Estimates for ideal, clean interfaces

surrogate r²SCAN+rVV10 gives a film of cubic Ca(100) on cubic HfW2(100) an interface separation energy of 2.55 J m-2.

surrogate r²SCAN+rVV10 gives Pm-3m Pd3Sn(111) on P63/mmc Hf(0001) an interface separation energy of 4.14 J m-2.

surrogate r²SCAN+rVV10 gives Pm-3m HfIr3(111) on Im-3m Ta(110) an interface separation energy of 5.73 J m-2.

surrogate r²SCAN+rVV10 gives I4/mcm Hf2Ge(211) on R-3m Pt2Te3(0001) an interface separation energy of 1.41 J m-2.

surrogate r²SCAN+rVV10 gives Rh(001) deposited on andalusite-type Al2SiO5(001) (remark: this method failed a lab check: a work of adhesion's change between two substrates) a work of interfacial separation per unit area of 1.21 J m-2.

surrogate r²SCAN+rVV10 predicts that Ir(001) deposited on Sr-terminated orthorhombic perovskite-type SrSnO3(010) (remark: this method failed a lab check: a work of adhesion's change between two substrates) has a work of interfacial separation per unit area of 1.2 J m-2.

surrogate r²SCAN+rVV10 predicts that Im-3m Ta(110) on Pnma TiB(001) has an interface separation energy of 4.9 J m-2.

surrogate r²SCAN+rVV10 gives a film of orthorhombic Ir3Si4(100) on orthorhombic CoGe2(201) an interface separation energy of 2.7 J m-2.

surrogate r²SCAN+rVV10 predicts that Fm-3m HfC(100) on Fm-3m Ca(110) has an interface separation energy of 1.34 J m-2.

surrogate r²SCAN+rVV10 predicts that a film of orthorhombic In4Se3(010) on orthorhombic Ag2GeS3(010) has an interface separation energy of 0.3 J m-2.

surrogate r²SCAN+rVV10 predicts that a film of perovskite NdRhO3(100) on tetragonal Cu2ZnGeS4(001) has an interface separation energy of 1.05 J m-2.

surrogate r²SCAN+rVV10 gives I41/amd YSi2(101) on Fm-3m PtIn2(110) an interface separation energy of 1.82 J m-2.

surrogate r²SCAN+rVV10 gives Rh(111) deposited on rock salt-type CaO(001) (remark: this method failed a lab check: a work of adhesion's change between two substrates) a work of interfacial separation per unit area of 1.17 J m-2.

surrogate r²SCAN+rVV10 gives a film of NaTl-type LiGa(110) on half-Heusler NbFeSb(110) (remark: this method failed a lab check: work of separation) an interface separation energy of 2.75 J m-2.

surrogate r²SCAN+rVV10 gives a film of L21 Co2MnAl(100) on hexagonal NbB2(10-11) an interface separation energy of 4.03 J m-2.

surrogate r²SCAN+rVV10 gives a film of rutile RuO2(110) on cubic Pd13Te3(100) an interface separation energy of 2.04 J m-2.

surrogate r²SCAN+rVV10 predicts that a film of monoclinic MoO2(10-1) on rhombohedral IrF3(10-14) (remark: this method failed a lab check: work of separation) has an interface separation energy of 2.1 J m-2.

surrogate r²SCAN+rVV10 gives a film of B2 TbMg(110) on cubic FeNi3(100) an interface separation energy of 3.33 J m-2.

surrogate r²SCAN+rVV10 predicts that a film of pyrochlore Bi2Ir2O7(110) on rhombohedral RbDyO2(10-14) (remark: this method failed a lab check: work of separation) has an interface separation energy of 1.49 J m-2.

surrogate r²SCAN+rVV10 predicts that a film of B27-TiB(101) on ZrSi2-type HfGe2(001) has an interface separation energy of 3.32 J m-2.

surrogate r²SCAN+rVV10 predicts that a film of rhombohedral NaBiO3(0001) on tetragonal SrCu2O2(100) has an interface separation energy of 1.15 J m-2.

surrogate r²SCAN+rVV10 predicts that a film of orthorhombic SrRuO3(010) on orthorhombic BaPd(010) has an interface separation energy of 2.65 J m-2.

surrogate r²SCAN+rVV10 gives a film of hexagonal Ti(0001) on L12 VRh3(110) an interface separation energy of 5.56 J m-2.

surrogate r²SCAN+rVV10 predicts that P21/c La2Si2O7(001) on P-4m2 Si3Ge(210) [diamond structure (310)] has an interface separation energy of 1.47 J m-2.

surrogate r²SCAN+rVV10 predicts that a film of rhombohedral HgIn(10-14) on tetragonal TmOI(001) (remark: this method failed a lab check: work of separation) has an interface separation energy of 0.42 J m-2.

surrogate r²SCAN+rVV10 predicts that Pm-3m ThRh3(111) on Pm-3m YPd3(110) has an interface separation energy of 3.2 J m-2.

surrogate r²SCAN+rVV10 predicts that a film of B2 TiTc(100) on monoclinic Ti8Se3(20-1) has an interface separation energy of 5.76 J m-2.

surrogate r²SCAN+rVV10 predicts that a film of rhombohedral RbErS2(0001) on monoclinic PbTi3O7(001) has an interface separation energy of 0.69 J m-2.

surrogate r²SCAN+rVV10 gives a film of cubic TaIr3(100) on hexagonal NbSi2(10-10) an interface separation energy of 5.41 J m-2.

surrogate r²SCAN+rVV10 predicts that Pm-3m LaSn3(111) on P-62m Pd2Si(0001) has an interface separation energy of 2.41 J m-2.

surrogate r²SCAN+rVV10 predicts that a film of rhombohedral SnSb2Te4(0001) on trigonal La2O3(01-11) has an interface separation energy of 0.42 J m-2.

surrogate r²SCAN+rVV10 predicts that a film of hexagonal Ti(10-11) on orthorhombic Ag3PSe4(010) (remark: this method failed a lab check: work of separation) has an interface separation energy of 3.2 J m-2.